Properties predicted by machine learning (not calculations):

Compound, Space group, Method, Result
C13H15Fe2O6PS2, "P-1, No. 2", ML-HSE06, optical dielectric constant 3.03
Mg29Zn8Sc2O40, "Pmm2, No. 25", ML-r²SCAN, optical dielectric constant 3.41
GdIO4, P-3, ML-HSE06, optical dielectric constant 3.78
KNaGe2S3, C2, ML-r²SCAN, electronic dielectric permittivity εel (r2SCAN meta-GGA) 5.07
LiVS2, P63/mmc, ML-HSEsol, optical dielectric constant 10.8
SrAu2(SO4)4, C2/m, ML-r²SCAN and HSE06, optical dielectric constant 2.85
Mg2NbN3, C2/c, ML-r²SCAN, optical dielectric constant 6.47
SrI2, "Pnma, No. 62", ML-r²SCAN and r²SCAN+rVV10, optical dielectric constant 3.68